Compound; Symmetry; Functional; Frohlich constant for electrons
In2Pb2Si2O9; Pna21, orthorhombic; ML-r2SCAN; 3.2